Estimates, from a fitted model

Columns: ML-estimated Debye temperature [kelvins]; ML-estimated compression modulus [GPa]
Pr(Bi3Sn)4 is 129 46.1
NbNi2Ge is 235 182
ZrNbCl is 287 81
V2P0.07As0.93C is 589 208
Ca2Ti13O22 is 656 188
OSTe is 203 24.6
LaAuGa is 208 82
Mg0.7Al0.135Sn0.015Li0.15B2 is 972 134
CaPdBi is 197 68
Ba3BiO (#221) is 182 41.6
GeGa is 291 59
Al5CsHg4O12 is 286 98
Ta0.9Zr0.1 (#229) is 251 179
NiHf2Ge is 314 153
CaOs2 is 264 185
Re3Ge6.9Ga0.1 is 426 177
ScPd5 is 305 166
CoSBr is 218 26.0
Fe0.54Co0.46 is 478 184
CsMnS3N3 is 183 15.1
SrSnAs is 216 41.2
Nb22Se54 is 216 44.2
Ce5Co2Ge10Re6Si2 is 293 138
CePt3B0.5Si0.5 is 229 154